According to ML-r2SCAN, MgAg₂As (space group No. 62) has a volume of 18.7 Å³/atom.
At the ML-r2SCAN+rVV10 level, RhTlSb (space group F-43m) shows a Young's modulus of 63 GPa.
According to ML-r2SCAN, TiTa₁₄In (space group No. 123) has an elastic constant (C66) of 62.7 GPa.
According to ML-r2SCAN, Ca2ZnSi (space group Amm2) has a Young's modulus of 75 GPa.
According to ML-r2SCAN, NaMgCuSi (space group No. 31) has an elastic constant (C66) of 25.2 GPa.
At the ML-r2SCAN level, Y₃ScO₆ (space group No. 148) shows a hole mass (along c) of 6.0 m_e.
According to ML-r2SCAN, La₃Pt₄Cu₂ (space group No. 12) has a unscreened plasma energy of free electrons of 3.27 eV.
According to ML-r2SCAN, Ta₈NbMo₂ (space group No. 12) has an elastic constant (C13) of 163 GPa.
According to ML-r2SCAN+rVV10, Li₆Bi₇Te₁₄ (space group No. 164) has a reflectance (650 nm) of 48.2 %.
According to ML-r2SCAN+SOC, NaSr₃PaO₆ (space group No. 167) has a valence spin splitting coefficient α of 0.0000 eV Å.
At the ML-r2SCAN+rVV10 level, Cu2TaSe4 (space group P-42m) shows a longitudinal sound speed of 2.63 km/s.
At the ML-r2SCAN level, La₂Fe₂₁Co₃₅ (space group No. 187) shows an interband ε2 (2 eV) of 23.1.